ML estimates for materials that may not exist.

formula & space group & case & functional & surface energy [J/m2] \\
\hline
BaInGaO6 & P3m1 & (01-12) surface & ML-DFT-r2SCAN & 0.61 \\